# Output of a DFT surrogate

V6Mn2Al (31-2) surface [C2/m]; ML-r2SCAN meta-GGA; work function Φ 4.57 eV
AlGa7Sn8Sb8 (10-10) surface [P63/mmc]; ML-DFT-LDA; work function Φ 4.51 eV
IrScIn [Pmmm], (110) surface; ML-r2SCAN meta-GGA; work function Φ 3.94 eV
MgSc2Si2 (0001) surface [P-3m1]; ML-r2SCAN meta-GGA; work function Φ 3.31 eV
Gd3Ag9As4Pt6 (021) surface [Pma2]; ML-r²SCAN+rVV10; work function Φ 4.38 eV
MnPd14Al [P4/mmm], (112) surface; ML-DFT (PBEsol); work function Φ 5.09 eV
Sc4AsTe2 (001) surface [Cmcm]; ML-r²SCAN+rVV10; work function Φ 3.30 eV
Bi3Pt4Ag4 (001) surface [Immm]; ML-r2SCAN meta-GGA; work function Φ 4.24 eV
Y3Ta8C7 (10-16) surface [P-3m1]; ML-r2SCAN meta-GGA; work function Φ 3.59 eV
Ta5P4 (211) surface [I4/m]; ML-r2SCAN meta-GGA; work function Φ 4.03 eV
MnCo3 (101) surface [I4/mmm]; ML-r2SCAN meta-GGA; work function Φ 4.10 eV
Pt3Ge (010) surface [Immm]; ML-DFT (PBEsol); work function Φ 5.33 eV
ScWN [P4/nmm], (001) surface; ML-r2SCAN meta-GGA; work function Φ 2.42 eV
CsGa5 (001) surface [Cmmm]; ML-r²SCAN+rVV10; work function Φ 2.21 eV
PdGa6Si (010) surface [Imm2]; ML-r²SCAN+rVV10; work function Φ 4.60 eV
Zn4InCoCu3 [Cmcm], (151) surface; ML-r2SCAN meta-GGA; work function Φ 4.45 eV